According to ML-HSE06 with spin-orbit coupling where it matters, averaged at 300 K, over all directions, OsSbPo in P2$_1$/c has a mean hole mass in HSE06 of 0.55 mₑ.
According to ML-DFT-r2SCAN, RbBH4 in F-43m has a hole mass of 4.6 m_e.
At the ML-r²SCAN+rVV10 level, CuBe$_2$BS$_4$ in Pnma shows a hole mass of 1.26 m_e.
According to ML-DFT-r2SCAN, BaNb$_2$O$_6$ in Pbcn has a hole mass of 4.0 m_e.
At the ML-DFT-r2SCAN level, Ba$_3$Sr$_9$S$_8$O$_4$ in P2$_1$ shows a hole mass of 2.28 m_e.
At the ML-HSE06 with spin-orbit coupling where it matters, averaged at 300 K, over all directions level, NaGaTe2 in I-42d, No. 122 shows a mean hole mass in HSE06 of 0.46 mₑ.
At the ML-r²SCAN+rVV10 level, (NH$_4$)$_2$PO$_3$F·H$_2$O in P2$_1$/c shows a hole mass of 21.7 m_e.
At the ML-DFT-r2SCAN level, ScGe$_3$N$_5$ in P6$_3$/mmc shows a hole mass of 1.36 m_e.
According to ML-DFT-r2SCAN, Mg$_2$Zn$_2$As$_3$ in C2/m has a hole mass of 0.38 m_e.
According to ML-DFT-r2SCAN, CaHfF$_6$ in Fm-3m has a hole mass of 6.1 m_e.
According to ML-r²SCAN+U, CsMgMoF$_6$ in C2/m has a hole mass of 17.4 m_e.
According to ML-r²SCAN+rVV10, Pr$_2$(C$_2$O$_4$)$_3$·6H$_2$O in P-1 has a hole mass of 11.5 m_e.
According to ML-r²SCAN+rVV10, C$_{24}$H$_{36}$N$_2$O$_6$Se$_2$ in P-1 has a hole mass of 9.4 m_e.
According to ML-r²SCAN+rVV10, KRb3Pr2Tl2Br12 in C2/m, No. 12 has a hole mass of 2.79 m_e.
At the ML-DFT-r2SCAN level, LiAlSi$_3$O$_8$ in P-1 shows a hole mass of 9.4 m_e.
According to ML-HSE06 with spin-orbit coupling where it matters, averaged at 300 K, Cd$_3$SbI$_2$Cl in Pnma has a mean hole mass in HSE06 of 0.41 mₑ.
At the ML-DFT-r2SCAN level, Ga$_{12}$O$_{17}$S in I-4 shows a hole mass of 10.6 m_e.
According to ML-r²SCAN+rVV10, NaTlCl$_2$ in R-3m has a hole mass of 1.03 m_e.
At the ML-DFT-r2SCAN level, CaGa$_2$SiO$_6$ in C2/m shows a hole mass of 3.2 m_e.
At the ML-DFT-r2SCAN level, Sr$_2$InRhO$_5$ in Cmc2$_1$ shows a hole mass of 4.8 m_e.
According to ML-r²SCAN+rVV10, K$_5$Li$_{15}$C$_{16}$N$_6$O$_6$F$_6$ in P-1 has a hole mass of 7.4 m_e.
At the ML-r²SCAN+rVV10 level, RbSnScSe3 in P21/m shows a hole mass of 0.87 m_e.
At the ML-DFT-r2SCAN level, Rb$_2$KScH$_6$ in Fm-3m shows a hole mass of 2.07 m_e.
According to ML-r²SCAN+rVV10, NbOF4 in P21/c has a hole mass of 24.8 m_e.